Output of a DFT surrogate.

Task: estimate the ML-r²SCAN+D3 result for amorphous As11Te74Se15 (remark: a learned potential made the glass).
Answer: formation energy per atom 0.11 eV per atom

Q: What does ML-DFT (r2SCAN) give for amorphous Ag41Si34Al25 oxide (remark: a learned potential made the glass)?
A: The formation energy per atom is -2.38 eV per atom.

Task: estimate the ML-DFT (r2SCAN) result for amorphous Al36Si34Ta23Lu7 oxide (remark: a learned potential made the glass).
Answer: formation energy per atom -3.01 eV per atom

Q: What does ML-DFT (r2SCAN) give for amorphous Si70Y30 oxynitride with 9% N (remark: a learned potential made the glass)?
A: The formation energy per atom is -2.98 eV per atom.

Task: estimate the ML-DFT (r2SCAN) result for non-crystalline Ge–Y–Ta–O–N (18.9 at.% Ge, 8.4 at.% Y, 7.7 at.% Ta, 55.2 at.% O and 9.7 at.% N) (remark: a learned potential made the glass).
Answer: formation energy per atom -2.41 eV per atom

Q: What does ML-DFT (r2SCAN) give for amorphous Al62Ba24Co14 oxide (remark: a learned potential made the glass)?
A: The formation energy per atom is -3.00 eV per atom.

Q: What does ML-r²SCAN+D3 give for amorphous As37Ge17Ga5Te41 (remark: a learned potential made the glass)?
A: The formation energy per atom is 0.06 eV per atom.

Task: estimate the ML-r²SCAN+D3 result for non-crystalline GeSbSeS (atomic ratio Ge:Sb:Se:S = 5:36:46:13) (remark: a learned potential made the glass).
Answer: formation energy per atom -0.20 eV per atom

Task: estimate the ML-DFT (r2SCAN) result for non-crystalline Si–Al–Y–O–N (24.2 at.% Si, 12.3 at.% Al, 1.9 at.% Y, 44.9 at.% O and 16.6 at.% N) (remark: a learned potential made the glass).
Answer: formation energy per atom -2.44 eV per atom

Q: What does ML-r²SCAN+D3 give for non-crystalline SnGeSe (atomic ratio Sn:Ge:Se = 18:8:74) (remark: a learned potential made the glass)?
A: The formation energy per atom is -0.16 eV per atom.

Q: What does ML-DFT (r2SCAN) give for non-crystalline Si–Sc–La–O (24.9 at.% Si, 7.4 at.% Sc, 2.8 at.% La and 65 at.% O) (remark: a learned potential made the glass)?
A: The formation energy per atom is -3.12 eV per atom.

Q: What does ML-r²SCAN+D3 give for amorphous Sb18Se82 (remark: a learned potential made the glass)?
A: The formation energy per atom is 0.00 eV per atom.

Task: estimate the ML-DFT (r2SCAN) result for amorphous Ta41Al34Si25 oxide (remark: a learned potential made the glass).
Answer: formation energy per atom -2.99 eV per atom

Q: What does ML-r²SCAN+D3 give for amorphous Ge26As7Al7Te60 (remark: a learned potential made the glass)?
A: The formation energy per atom is 0.00 eV per atom.

Q: What does ML-DFT (r2SCAN) give for amorphous Al71Si18Sc11 oxide (remark: a learned potential made the glass)?
A: The formation energy per atom is -3.15 eV per atom.

Q: What does ML-r²SCAN+D3 give for non-crystalline GaSbSe (atomic ratio Ga:Sb:Se = 67:17:16) (remark: a learned potential made the glass)?
A: The formation energy per atom is -0.28 eV per atom.

Q: What does ML-r²SCAN+D3 give for non-crystalline GaSiSbS (atomic ratio Ga:Si:Sb:S = 22:43:29:6) (remark: a learned potential made the glass)?
A: The formation energy per atom is -0.17 eV per atom.

Q: What does ML-DFT (r2SCAN) give for non-crystalline Ge–Al–Ta–O (20.4 at.% Ge, 6.7 at.% Al, 6.3 at.% Ta and 66.6 at.% O) (remark: a learned potential made the glass)?
A: The formation energy per atom is -2.47 eV per atom.

Q: What does ML-DFT (r2SCAN) give for non-crystalline Sr–Mg–Si–Ti–O (28 at.% Sr, 9.6 at.% Mg, 6 at.% Si, 2.3 at.% Ti and 54.1 at.% O) (remark: a learned potential made the glass)?
A: The formation energy per atom is -3.04 eV per atom.

Task: estimate the ML-DFT (r2SCAN) result for non-crystalline Al–Sc–Si–O (25.5 at.% Al, 10.2 at.% Sc, 3.5 at.% Si and 60.7 at.% O) (remark: a learned potential made the glass).
Answer: formation energy per atom -3.25 eV per atom

Q: What does ML-DFT (r2SCAN) give for amorphous Si65Al32Ta3 oxynitride with 9% N (remark: a learned potential made the glass)?
A: The formation energy per atom is -2.76 eV per atom.

Task: estimate the ML-DFT (r2SCAN) result for non-crystalline Al–Mg–Ta–O (24.5 at.% Al, 12.2 at.% Mg, 4.1 at.% Ta and 59.2 at.% O) (remark: a learned potential made the glass).
Answer: formation energy per atom -3.04 eV per atom

Q: What does ML-r²SCAN+D3 give for amorphous Si27As10Se57S6 (remark: a learned potential made the glass)?
A: The formation energy per atom is -0.34 eV per atom.

Q: What does ML-DFT (r2SCAN) give for amorphous Sb73Mg27 oxide (remark: a learned potential made the glass)?
A: The formation energy per atom is -2.08 eV per atom.

Task: estimate the ML-DFT (r2SCAN) result for non-crystalline Si–Ta–Al–O–N (25 at.% Si, 6.4 at.% Ta, 2.4 at.% Al, 59.6 at.% O and 6.6 at.% N) (remark: a learned potential made the glass).
Answer: formation energy per atom -2.69 eV per atom

Q: What does ML-r²SCAN+D3 give for non-crystalline GaSiAsSe (atomic ratio Ga:Si:As:Se = 44:25:15:16) (remark: a learned potential made the glass)?
A: The formation energy per atom is -0.34 eV per atom.

Q: What does ML-DFT (r2SCAN) give for non-crystalline Si–In–O–N (22.6 at.% Si, 15.7 at.% In, 47.5 at.% O and 14.2 at.% N) (remark: a learned potential made the glass)?
A: The formation energy per atom is -2.14 eV per atom.

Q: What does ML-DFT (r2SCAN) give for amorphous Mg54Si27Ti12Y7 oxynitride with 31% N (remark: a learned potential made the glass)?
A: The formation energy per atom is -2.40 eV per atom.

Q: What does ML-r²SCAN+D3 give for non-crystalline GaGeAsTeS (atomic ratio Ga:Ge:As:Te:S = 5:32:8:24:31) (remark: a learned potential made the glass)?
A: The formation energy per atom is -0.12 eV per atom.

Task: estimate the ML-DFT (r2SCAN) result for amorphous As77Ti17Y6 oxynitride with 33% N (remark: a learned potential made the glass).
Answer: formation energy per atom -1.58 eV per atom

Task: estimate the ML-DFT (r2SCAN) result for non-crystalline Si–Al–La–O (27.9 at.% Si, 5.5 at.% Al, 1 at.% La and 65.6 at.% O) (remark: a learned potential made the glass).
Answer: formation energy per atom -2.96 eV per atom

Q: What does ML-DFT (r2SCAN) give for non-crystalline Si–Y–Mg–O (19.4 at.% Si, 14.3 at.% Y, 2.9 at.% Mg and 63.3 at.% O) (remark: a learned potential made the glass)?
A: The formation energy per atom is -3.28 eV per atom.